ML estimates for real and hypothetical materials (not calculations).

We ran ML-HSE06 on Y2Si4CN6 (P21/c) and found that its n_max − n_min is 0.035. We ran ML-r2SCAN on Ga2V3Nb18Ta6Ho3 (P-1) and found that its transverse elastic wave velocity vt is 2.10 km/s. When Mg5PdAu4 intermetallic (P4/mmm) is calculated with ML-r2SCAN, the electronic density of states N(EF) with SO coupling is 0.286 per eV per atom. We ran ML-r2SCAN+rVV10 on Pt2Si(101)/YPt2(111) and found that its ΔΦ (film relative to the substrate) is 1.10 eV. We ran ML-PBEsol+U on yttrium orthophosphate (C2/c) and found that its electronic polarisability is 7.2 Å³ per formula unit. We ran ML-HSE06 on potassium nitrate (P213) and found that its predicted smallest direct band-gap energy Eg,dir is 5.61 eV. We ran ML-PBEsol on lithium titanium oxide (LiTi4O4) (I4/mmm) and found that its net magnetization is 0.000 Bohr magnetons per atom. We ran ML-r2SCAN on potassium gold oxide (K2Au6O9) (P-31m) and found that its net magnetization is 0.002 Bohr magnetons per atom. We ran ML-r2SCAN on Ni3PtCo3Si2 (P-62m) and found that its minimum principal-axis bare plasma energy ħω_p,min is 3.11 eV. We ran ML-r2SCAN on BaRhZn2 intermetallic (R-3m) and found that its interband part of Im ε(ω) at a photon energy of 5 eV is 3.33. When a La atom occupying a Ca lattice site in ordered Ca3SbAs0.5P0.5 (P21/c) (at the chemical potential limit most favorable to the defect) is calculated with ML-r2SCAN+rVV10 with HSE06 band edges (remark: further charges may be stable), the energy of formation for net charge +1 with the electron chemical potential at the VBM is -0.24 eV. We ran ML-r2SCAN+rVV10 on RbICl (I4/mmm) and found that its m* of holes parallel to the (001) plane is 3.10 m_e.